Surrogate-model predictions

When C in an interstitial position next to a F dopant on a P site in zinc-blende indium phosphide in F-43m, no. 216 is calculated with estimated DFT-HSE06, the binding energy (positive if they attract) (F_P(+2) + C_i(0) → F_P–C_i(+2)) is 1.38 eV.
We ran ML-DFT-r2SCAN on diffusion of interstitial C in polar orthorhombic hafnia (neutral) and found that its migration barrier is 1.34 eV.
When a W dopant on a Ga site next to a Ca dopant on a Ga site in cubic gallium antimonide is calculated with ML-estimated DFT-HSE06, the binding energy (positive if they attract) (Ca_Ga(-1) + W_Ga(+1) → Ca_Ga–W_Ga(0)) is 0.29 eV.
We ran ML-DFT-HSE06 on Co in an interstitial position next to a Fe dopant on a Zn site in zinc-blende ZnSe in F-43m, no. 216 (remark: shallow levels aren't counted) and found that its transition level above valence band (+2/+1) is 0.39 eV.
When Li in an interstitial position next to a substitutional Be atom in diamond-cubic germanium in Fd-3m, no. 227 is calculated with ML-estimated DFT-HSE06, the binding energy (positive if they attract) (Fermi level at the valence band's top) is 0.65 eV.
When a P dopant on a F site next to a Ga dopant on a F site in CaF2 (calcium fluoride) in Fm-3m, no. 225 is calculated with estimated DFT-HSE06 (remark: shallow levels aren't counted), the transition level above valence band (+4/+3) is 2.94 eV.
When a Zn dopant on a Sn site next to a Lu dopant on a Sn site in tetragonal rutile tin dioxide is calculated with surrogate DFT-HSE06, the binding energy (positive if they attract) (Lu_Sn(0) + Zn_Sn(+1) → Lu_Sn–Zn_Sn(+1)) is 1.14 eV.
When interstitial Cu next to interstitial N in alpha-quartz GeO2 in P3121 is calculated with ML-predicted DFT-HSE06, the binding energy (positive if they attract) (Cu_i(+1) + N_i(-1) → Cu_i–N_i(0)) is 1.99 eV.
We ran surrogate DFT-HSE06 on Ni on Ga's site next to interstitial Ni in zinc-blende GaAs in F-43m and found that its binding energy (positive if they attract) (Ni_Ga(-1) + Ni_i(0) → Ni_Ga–Ni_i(-1)) is 0.32 eV.
When Lu on Al's site next to Mo on Al's site in wurtzite AlN in P63mc is calculated with surrogate DFT-HSE06 (remark: shallow levels aren't counted), the transition level above valence band (-1/-2) is 5.46 eV.
We ran ML-DFT-HSE06 on a Te dopant on an O site next to a Ba dopant on a Zr site in monoclinic zirconium dioxide (remark: shallow levels aren't counted) and found that its transition level above valence band (0/-2) is 2.5 eV.
When a Ta dopant on an In site next to a Sr dopant on an In site in CuAu-I ordered In0.5Ga0.5As (an ordered alloy) is calculated with ML-DFT-HSE06, the binding energy (positive if they attract) (between neutral defects) is 0.94 eV.
When Li in an interstitial position next to a Cd dopant on a Si site in 4H-silicon carbide is calculated with surrogate DFT-HSE06 (remark: shallow levels aren't counted), the transition level above valence band (+1/0) is 0.18 eV.
When K in an interstitial position next to a Na dopant on a W site in tungstenite (tungsten disulfide) in P63/mmc, no. 194 is calculated with surrogate DFT-HSE06, the binding energy (positive if they attract) (between neutral defects) is 2.07 eV.
When Cu on B's site next to interstitial Mn in h-BN in P63/mmc is calculated with surrogate DFT-HSE06, the binding energy (positive if they attract) (Cu_B(-1) + Mn_i(+1) → Cu_B–Mn_i(0)) is 3.54 eV.
We ran estimated DFT-HSE06 on a Si dopant on a Sc site next to a P dopant on a Sc site in cubic scandia in Ia-3, no. 206 (remark: shallow levels aren't counted) and found that its transition level above valence band (+3/+1) is 3.67 eV.